hexagonal C3 Co1 Ge7 Zn1 Zr4 in P6$_{3}$/mmc, No. 194 / ML-r2SCAN / K$_{0}$: 141 GPa
In$_{x}$Ga$_{1-x}$N (x = 0.1875)–AlN heterointerface grown on ZnO(0001) / ML-HSE06+SOC (remark: this method failed a lab check) / VBO (In$_{0.1875}$Ga$_{0.8125}$N relative to AlN): 0.59 eV
(111) cubic Al1 Ir3 surface in Pm$\bar{3}$n, No. 223 / ML-r2SCAN / surface energy σ: 2.21 J m-2
tetragonal Cu1 Ga1 Te2 in I$\bar{4}$2d, No. 122, point defect Te$_\text{Ga}$ / ML-HSE06 (remark: further charges may be stable) / trap level E$_{t}$ − E$_{v}$ (0/1−): 0.68 eV